Formula  Symmetry  Functional  Result
Pd9Mn2Ge  P4/mmm  ML-r²SCAN  spin polarization at E_F -14 %
AgCr4S8  F-43m  ML-r²SCAN  saturation magnetization 0.422 T
Cs7Ge3Br7Cl6  P2  ML-r2SCAN + SOC  valence-band spin-splitting coefficient α 0.0989 eV Å
Ni6Ga5  C2/m  ML-r²SCAN  maximum ρλ over the transport axes 20.7 ×10⁻¹⁶ Ω m²